Machine-learning estimates, not calculations

compound; method; remark; result
Li3P(10-10) [P63/mmc] covered by LaAsTe(001) [Pnma]; ML-predicted r²SCAN+rVV10; -; work of separation per unit area 1.4 J/m^2
ZnO(10-10) [P63mc] covered by Cr3Si(111) [Pm-3n]; ML-predicted r²SCAN+rVV10; this method failed a lab check: work of separation; work of separation per unit area 3.1 J/m^2
Zn2V2O7(110) [C2/m] covered by Ta2Ni(211) [I4/mcm]; ML-predicted r²SCAN+rVV10; this method failed a lab check: work of separation; work of separation per unit area 3.2 J/m^2
Pm-3m ScRh3(111) on Pm-3m ZrIr3(111); ML-predicted r²SCAN+rVV10; -; work of separation per unit area 5.2 J/m^2
NaYS2(0001) [R-3m] covered by V3Sb(111) [Pm-3n]; ML-predicted r²SCAN+rVV10; this method failed a lab check: work of separation; work of separation per unit area 1.2 J/m^2
I4/mmm Pt2Si(101) on I4/mcm Ta5Si3(110); ML-predicted r²SCAN+rVV10; -; work of separation per unit area 4.2 J/m^2
MgH2(110) [P42/mnm] covered by K2SnCl6(100) [Fm-3m]; ML-predicted r²SCAN+rVV10; -; work of separation per unit area 0.3 J/m^2
ScTaO4(110) [P2/c] covered by Ba3V2O8(0001) [R-3m]; ML-predicted r²SCAN+rVV10; -; work of separation per unit area 1 J/m^2
Ge(111) [Fd-3m] covered by YbHg(100) [Pm-3m]; ML-predicted r²SCAN+rVV10; this method failed a lab check: work of separation; work of separation per unit area 2.7 J/m^2
CaPtO3(110) [Cmcm] covered by Ti3Ge(110) [I-4]; ML-predicted r²SCAN+rVV10; this method failed a lab check: work of separation; work of separation per unit area 5.2 J/m^2
Tl2PtCl6(110) [Fm-3m] covered by Sm2O2S(0001) [P-3m1]; ML-predicted r²SCAN+rVV10; -; work of separation per unit area 0.4 J/m^2
Fm-3m NiSi2(110) on F-43m CuCl(110); ML-predicted r²SCAN+rVV10; this method failed a lab check: work of separation; work of separation per unit area 1.1 J/m^2
ThIr5(10-10) [P6/mmm] covered by Ta4AlC3(0001) [P63/mmc]; ML-predicted r²SCAN+rVV10; -; work of separation per unit area 5.5 J/m^2
FeNi(001) [P4/mmm] covered by MgCu2(100) [Fd-3m]; ML-predicted r²SCAN+rVV10; -; work of separation per unit area 2.9 J/m^2
Hf(10-10) [P63/mmc] covered by FePd(101) [P4/mmm]; ML-predicted r²SCAN+rVV10; -; work of separation per unit area 4 J/m^2
PtSi(011) [Pnma] covered by Ti2O3(01-12) [R-3c]; ML-predicted r²SCAN+rVV10; -; work of separation per unit area 1.6 J/m^2
K3Sb(0001) [P63/mmc] covered by NiCl2(0001) [R-3m]; ML-predicted r²SCAN+rVV10; -; work of separation per unit area 0.3 J/m^2
Pm-3m ScRh3(110) on F-43m CuCl(100); ML-predicted r²SCAN+rVV10; this method failed a lab check: work of separation; work of separation per unit area 2.3 J/m^2
Be(0001)/Na2O(111) interface; ML-predicted r²SCAN+rVV10; this method failed a lab check: a work of adhesion's change between two substrates; interface separation energy 0.6 J/m^2
P4/mmm MnAl(001) on P63/mcm Zr5Al3C(0001); ML-predicted r²SCAN+rVV10; -; work of separation per unit area 3.5 J/m^2
Co2MnGa(110) [Fm-3m] covered by FeCo(110) [Pm-3m]; ML-predicted r²SCAN+rVV10; -; work of separation per unit area 5.3 J/m^2
Cd(0001) on AlF3(11−20) (rhombohedral trifluoride structure); ML-predicted r²SCAN+rVV10; this method failed a lab check: a work of adhesion's change between two substrates; interface separation energy 0.2 J/m^2
Rh2O3(001) [Pbcn] covered by Ta4AlC3(0001) [P63/mmc]; ML-predicted r²SCAN+rVV10; this method failed a lab check: work of separation; work of separation per unit area 5 J/m^2
Sn(110) [I41/amd] covered by RuB2(001) [Pmmn]; ML-predicted r²SCAN+rVV10; -; work of separation per unit area 2.8 J/m^2